Estimated by a model fitted to DFT

Compound & Method & Remark & Work of separation [J/m²] \\
\hline
Ibam Na3AgO2(001) on Pnma BaI2(100) & estimated r2SCAN+rVV10 & - & 0.33 \\
MgTiO$_3$(01$\bar{1}$2) (R$\bar{3}$) on MgCN$_2$(01$\bar{1}$2) (R$\bar{3}$m) & estimated r2SCAN+rVV10 & - & 1.01 \\
TaP(001) (I4$_1$md) on MgCu$_2$(100) (Fd$\bar{3}$m) & estimated r2SCAN+rVV10 & - & 3.67 \\
MoSi$_2$(110) (I4/mmm) on TiSe$_2$(0001) (P$\bar{3}$m1) & estimated r2SCAN+rVV10 & - & 0.97 \\
HfC(100) (Fm$\bar{3}$m) on Re(0001) (P6$_3$/mmc) & estimated r2SCAN+rVV10 & - & 3.68 \\
TiSi$_2$(010) (Cmcm) on La(100) (Fm$\bar{3}$m) & estimated r2SCAN+rVV10 & - & 2.79 \\
NaYS$_2$(0001) (R$\bar{3}$m) on Nd$_2$O$_2$S(0001) (P$\bar{3}$m1) & estimated r2SCAN+rVV10 & - & 0.6 \\
WC(11$\bar{2}$0) (P$\bar{6}$m2) on ZnSnSb$_2$(110) (I$\bar{4}$2d) & estimated r2SCAN+rVV10 & this method failed a lab check: work of separation & 2.04 \\
BaHCl(001) (P4/nmm) on BaS$_3$(001) (P$\bar{4}$2$_1$m) & estimated r2SCAN+rVV10 & - & 0.24 \\
I4/mcm TiSb2(101) on I4/mmm Ba2ZrO4(110) & estimated r2SCAN+rVV10 & this method failed a lab check: work of separation & 1.15 \\
Fm-3m Pb(100) on Fm-3m Ca(100) & estimated r2SCAN+rVV10 & - & 1.36 \\
CrB(010) (Cmcm) on SnSe(100) (Pnma) & estimated r2SCAN+rVV10 & this method failed a lab check: work of separation & 2.05 \\
R32 Ni3S2(01-12) on P63/mmc Cr2AlC(10-10) & estimated r2SCAN+rVV10 & - & 2.46 \\
HfSe$_3$(001) (P2$_1$/m) on Cu$_2$WS$_4$(001) (I$\bar{4}$2m) & estimated r2SCAN+rVV10 & - & 0.24 \\
TiB$_2$(0001) (P6/mmm) on ZrAl$_3$(101) (I4/mmm) & estimated r2SCAN+rVV10 & - & 4.59 \\
Y$_2$C(0001) (R$\bar{3}$m) on Li$_3$Sb(111) (Fm$\bar{3}$m) & estimated r2SCAN+rVV10 & this method failed a lab check: work of separation & 0.91 \\
LaCu$_2$(10$\bar{1}$1) (P6/mmm) on GaAs(110) (F$\bar{4}$3m) & estimated r2SCAN+rVV10 & this method failed a lab check: work of separation & 1.72 \\
Co(0001)/Sr-terminated SrZrO$_3$(101) & estimated r2SCAN+rVV10 & this method failed a lab check: a work of adhesion's change between two substrates & 1.38 \\
Ru$_2$Si(010) (Pnma) on Cr$_3$C$_2$(001) (Pnma) & estimated r2SCAN+rVV10 & - & 5 \\
Hf(0001)/V$_2$O$_5$(001) & estimated r2SCAN+rVV10 & this method failed a lab check: a work of adhesion's change between two substrates & 4.64 \\
Ir$_2$Si(001) (Pnma) on CsO(011) (Immm) & estimated r2SCAN+rVV10 & this method failed a lab check: work of separation & 0.7 \\
HfW$_2$(110) (Fd$\bar{3}$m) on CoSb$_3$(110) (Im$\bar{3}$) & estimated r2SCAN+rVV10 & this method failed a lab check: work of separation & 3.59 \\
Ru$_2$Si(010) (Pnma) on VTc(110) (Pm$\bar{3}$m) & estimated r2SCAN+rVV10 & - & 5.85 \\
MgAu(100) (Pm$\bar{3}$m) on ZrSi$_2$(010) (Cmcm) & estimated r2SCAN+rVV10 & - & 2.39 \\
CoSn$_2$(110) (I4/mcm) on PrH$_2$(111) (Fm$\bar{3}$m) & estimated r2SCAN+rVV10 & - & 1.44 \\
Pt$_2$Ge(11$\bar{2}$1) (P$\bar{6}$2m) on KAlF$_4$(102) (P4/mbm) & estimated r2SCAN+rVV10 & this method failed a lab check: work of separation & 0.31 \\
KZnF$_3$(100) (Pm$\bar{3}$m) on SrF$_2$(110) (Fm$\bar{3}$m) & estimated r2SCAN+rVV10 & - & 1.03 \\
IrO$_2$(101) (P4$_2$/mnm) on Cu(100) (Fm$\bar{3}$m) & estimated r2SCAN+rVV10 & - & 2.37 \\
Ta(110) (Im$\bar{3}$m) on BiSe$_2$(10$\bar{1}$) (C2/m) & estimated r2SCAN+rVV10 & this method failed a lab check: work of separation & 3.34 \\
YGe(111) (Cmcm) on Y$_2$C(0001) (R$\bar{3}$m) & estimated r2SCAN+rVV10 & - & 1.97 \\
Pbam Ru5Si3(010) on Pnma BaCO3(001) & estimated r2SCAN+rVV10 & this method failed a lab check: work of separation & 0.66 \\
Nb$_3$Ge(111) (Pm$\bar{3}$n) on Nb$_3$Te(111) (Pm$\bar{3}$n) & estimated r2SCAN+rVV10 & - & 4.58 \\